Within ML-r2SCAN meta-GGA, a hexagonal SrPdO3(11-20) slab [P63cm] is found to have an ionization energy of 4.41 eV. Within ML-r2SCAN meta-GGA, tetragonal HoPt4As2 [P42/mnm] (remark: 4f levels left out) is found to have a predicted band gap Eg of 0.00 eV. rhombohedral MgMnBr4 [R-3m] was studied in ML-HSE06+D3, where its predicted band gap Eg equals 4.60 eV. Within ML-r2SCAN meta-GGA, a neutral Fe vacancy in Ag2FeSiSe4 [I-42m] (Fe-rich) is found to have a ΔEf of 1.23 eV. Within ML-r²SCAN+U, monoclinic K3Li2Tl3Ti4O12 [C2/m] is found to have a static dielectric constant ε0 of 18.7. Within ML-r²SCAN+rVV10 with HSE06 band edges, a film of Fd-3m SrPd2(111) on P63/mmc Al5C3N(0001) (remark: this method failed a lab check) is found to have an electron injection barrier of 0.52 eV. Within ML-r²SCAN+rVV10, P63/mmc Cr2AlC(0001)/Pm-3m ScF3(110) (remark: this method failed a lab check) is found to have a work of interfacial separation of 1.23 J/m². Within ML-r²SCAN with HSE06 band edges, a S-on-Ba antisite in rhombohedral BaP2TeS8 [R-3] (in the growth that favours it most) (remark: further charges may be stable) is found to have an E_form (EF at midgap) of 0.94 eV.